Machine-learning estimates, not calculations

{"compound": "C", "space_group": "Fd-3m", "system": "interstitial H next to interstitial Na", "method": "estimated HSE06 hybrid DFT", "binding energy of the complex (H_i′ + Na_i^{•} → (H_i–Na_i)^{×}, > 0 is attractive) [eV]": 2.14}
{"compound": "2H-tungsten disulphide", "system": "magnesium-molybdenum pair (MgW–MoW)", "method": "estimated HSE06 hybrid DFT", "binding energy of the complex (Fermi level at the conduction band minimum, > 0 is attractive) [eV]": -0.14}
{"compound": "beta-silicon nitride", "system": "gallium-hafnium pair (GaN–HfSi)", "method": "ML-predicted HSE06 hybrid DFT", "binding energy of the complex (Ga_N^{•} + Hf_Si^{×} → (Ga_N–Hf_Si)^{•}, > 0 is attractive) [eV]": 0.77}
{"compound": "2H-tungsten diselenide", "system": "arsenic-carbon pair (AsSe–CW)", "method": "ML-estimated HSE06 hybrid DFT", "binding energy of the complex (Fermi level at the valence band maximum, > 0 is attractive) [eV]": 0.47}
{"compound": "alpha-quartz SiO2", "space_group": "P3221", "system": "Cd on Si's site next to interstitial Fe", "method": "ML-predicted HSE06 hybrid DFT", "binding energy of the complex (Fermi level in the middle of the gap, > 0 is attractive) [eV]": 2.95}
{"compound": "hafnium dioxide", "space_group": "Pca21, no. 29", "system": "tin-tantalum pair (SnHf–TaHf)", "method": "ML-HSE06 hybrid DFT", "binding energy of the complex (Sn_Hf′′ + Ta_Hf′ → (Sn_Hf–Ta_Hf)′′′, > 0 is attractive) [eV]": -0.05}
{"compound": "4H-silicon carbide", "system": "vacancy-copper pair (V_C–Cu_i)", "method": "ML-HSE06 hybrid DFT", "binding energy of the complex (V_C′ + Cu_i^{•} → (V_C–Cu_i)^{×}, > 0 is attractive) [eV]": 2.97}
{"compound": "anatase titania", "system": "molybdenum-fluorine pair (Mo_Ti–F_i)", "method": "surrogate HSE06 hybrid DFT", "binding energy of the complex (Mo_Ti^{×} + F_i′ → (Mo_Ti–F_i)′, > 0 is attractive) [eV]": 0.06}
{"compound": "aluminum nitride", "system": "molybdenum-oxygen pair (MoAl–ON)", "method": "ML-HSE06 hybrid DFT", "binding energy of the complex (neutral defects, > 0 is attractive) [eV]": 2.02}
{"compound": "α-aluminium oxide", "system": "germanium-chlorine pair (Ge_Al–Cl_i)", "method": "ML-predicted HSE06 hybrid DFT", "binding energy of the complex (Ge_Al^{•} + Cl_i^{×} → (Ge_Al–Cl_i)^{•}, > 0 is attractive) [eV]": 0.21}
{"compound": "alpha-SnO", "space_group": "P4/nmm", "system": "Ba on Sn's site next to Hf on Sn's site", "method": "ML-predicted HSE06 hybrid DFT", "binding energy of the complex (neutral defects, > 0 is attractive) [eV]": 0.01}
{"compound": "zinc-blende GaAs", "space_group": "F-43m", "system": "Si on As's site next to interstitial Mn", "method": "estimated HSE06 hybrid DFT", "binding energy of the complex (Fermi level in the middle of the gap, > 0 is attractive) [eV]": 0.64}
{"compound": "h-BN", "space_group": "P63/mmc", "system": "Be on B's site next to interstitial Co", "method": "surrogate HSE06 hybrid DFT", "binding energy of the complex (Be_B′ + Co_i^{••} → (Be_B–Co_i)^{•}, > 0 is attractive) [eV]": 2.97}
{"compound": "bixbyite indium sesquioxide", "space_group": "Ia-3, no. 206", "system": "calcium-silicon pair (CaIn–SiIn)", "method": "surrogate HSE06 hybrid DFT", "binding energy of the complex (Fermi level at the host's own trapped hole's level, > 0 is attractive) [eV]": 0.77}
{"compound": "cubic Y2O3", "space_group": "Ia-3", "system": "P on Y's site next to interstitial H", "method": "ML-predicted HSE06 hybrid DFT", "binding energy of the complex (P_Y^{×} + H_i′ → (P_Y–H_i)′, > 0 is attractive) [eV]": 1.13}
{"compound": "wurtzite GaN", "space_group": "P63mc", "system": "Sc on Ga's site next to interstitial N", "method": "ML-predicted HSE06 hybrid DFT", "binding energy of the complex (neutral defects, > 0 is attractive) [eV]": 0.52}
{"compound": "zinc(II) oxide", "system": "nickel-hydrogen pair (Ni_Zn–H_i)", "method": "ML-predicted HSE06 hybrid DFT", "binding energy of the complex (Ni_Zn^{×} + H_i^{•} → (Ni_Zn–H_i)^{•}, > 0 is attractive) [eV]": 0.28}
{"compound": "magnesia", "system": "carbon-lanthanum pair (CMg–LaMg)", "method": "ML-predicted HSE06 hybrid DFT", "binding energy of the complex (C_Mg′ + La_Mg^{•} → (C_Mg–La_Mg)^{×}, > 0 is attractive) [eV]": 1.24}
{"compound": "Cu2O", "space_group": "Pn-3m", "system": "interstitial F next to interstitial N", "method": "ML-HSE06 hybrid DFT", "binding energy of the complex (F_i′ + N_i^{•} → (F_i–N_i)^{×}, > 0 is attractive) [eV]": 1.5}
{"compound": "baddeleyite (zirconium oxide)", "system": "oxygen-silicon pair (OZr–SiZr)", "method": "estimated HSE06 hybrid DFT", "binding energy of the complex (O_Zr^{×} + Si_Zr^{×} → (O_Zr–Si_Zr)^{×}, > 0 is attractive) [eV]": 0.9}
{"compound": "zinc-blende ZnSe", "space_group": "F-43m", "system": "As on Se's site next to La on Zn's site", "method": "ML-predicted HSE06 hybrid DFT", "binding energy of the complex (As_Se′ + La_Zn^{•} → (As_Se–La_Zn)^{×}, > 0 is attractive) [eV]": 0.57}
{"compound": "germanium", "system": "antimony-copper pair (Sb_Ge–Cu_i)", "method": "ML-estimated HSE06 hybrid DFT", "binding energy of the complex (neutral defects, > 0 is attractive) [eV]": -0.11}
{"compound": "zinc-blende InP", "space_group": "F-43m", "system": "Ni on In's site next to interstitial O", "method": "ML-predicted HSE06 hybrid DFT", "binding energy of the complex (neutral defects, > 0 is attractive) [eV]": 0.37}
{"compound": "zinc blende boron arsenide", "system": "yttrium-cobalt pair (Y_B–Co_i)", "method": "ML-HSE06 hybrid DFT", "binding energy of the complex (Y_B^{×} + Co_i^{•} → (Y_B–Co_i)^{•}, > 0 is attractive) [eV]": 0.31}
{"compound": "IGZO", "space_group": "P2/m, no. 10", "system": "tin-vacancy pair (SnZn–VO), alloy with ordered site occupancy", "method": "ML-HSE06 hybrid DFT", "binding energy of the complex (Fermi level in the middle of the gap, > 0 is attractive) [eV]": -0.99}
{"compound": "beta-Ga2O3", "space_group": "C2/m", "system": "Ca on Ga's site next to Nb on Ga's site", "method": "estimated HSE06 hybrid DFT", "binding energy of the complex (Ca_Ga′ + Nb_Ga^{•} → (Ca_Ga–Nb_Ga)^{×}, > 0 is attractive) [eV]": 0.54}
{"compound": "zircon (ZrSiO4)", "system": "boron-niobium pair (BSi–NbZr)", "method": "ML-estimated HSE06 hybrid DFT", "binding energy of the complex (B_Si′ + Nb_Zr^{×} → (B_Si–Nb_Zr)′, > 0 is attractive) [eV]": 0.14}
{"compound": "silicon", "system": "chlorine-oxygen pair (Cl_i–O_i)", "method": "surrogate HSE06 hybrid DFT", "binding energy of the complex (neutral defects, > 0 is attractive) [eV]": 0.65}
{"compound": "cubic Sc2O3", "space_group": "Ia-3", "system": "Nb on Sc's site next to Zr on Sc's site", "method": "ML-estimated HSE06 hybrid DFT", "binding energy of the complex (Nb_Sc′ + Zr_Sc′ → (Nb_Sc–Zr_Sc)′′, > 0 is attractive) [eV]": 0.38}
{"compound": "CuAu-I ordered InGaAs2", "space_group": "P-4m2", "system": "Ca on In's site next to Si on Ga's site, an ordered alloy", "method": "ML-estimated HSE06 hybrid DFT", "binding energy of the complex (Ca_In′ + Si_Ga^{•} → (Ca_In–Si_Ga)^{×}, > 0 is attractive) [eV]": 0.31}
{"compound": "rutile stannic oxide", "space_group": "P42/mnm, no. 136", "system": "calcium-chlorine pair (Ca_Sn–Cl_i)", "method": "ML-estimated HSE06 hybrid DFT", "binding energy of the complex (neutral defects, > 0 is attractive) [eV]": 3.67}
{"compound": "zinc blende Si0.5Ge0.5", "space_group": "F-43m, no. 216", "system": "boron-beryllium pair (BSi–BeGe), alloy with ordered site occupancy", "method": "surrogate HSE06 hybrid DFT", "binding energy of the complex (neutral defects, > 0 is attractive) [eV]": -0.61}